Machine-learning estimates, not calculations

crystal  theory  remark  result
P213 CoSi(100) on Pm-3m TiRe(110)  ML-r2SCAN+rVV10  -  work of separation per unit area 4.8 J/m^2
hexagonal NbN(10-11)/cubic YbIn(110) stack  ML-r2SCAN+rVV10  -  work of separation per unit area 2.7 J/m^2
Immm Rb2PtS2(001) on P-421m AgYTe2(001)  ML-r2SCAN+rVV10  -  work of separation per unit area 0.4 J/m^2
Re(0001)/Li-terminated LiAlO2(101)  ML-r2SCAN+rVV10  this method failed a lab check: a work of adhesion's change between two substrates  interface separation energy 0.7 J/m^2
orthorhombic CaCl2(110)/tetragonal Cu2CdSiTe4(001) stack  ML-r2SCAN+rVV10  -  work of separation per unit area 0.3 J/m^2
cubic Cs(100)/tetragonal ZnGa2Te4(100) stack  ML-r2SCAN+rVV10  this method failed a lab check: work of separation  work of separation per unit area 1.1 J/m^2
P63mc MgTe(11-20) on I-4 Cu2ZnSnS4(001)  ML-r2SCAN+rVV10  -  work of separation per unit area 0.8 J/m^2
Au(111)/α-cristobalite-type SiO2(101)  ML-r2SCAN+rVV10  this method failed a lab check: a work of adhesion's change between two substrates  interface separation energy 0.3 J/m^2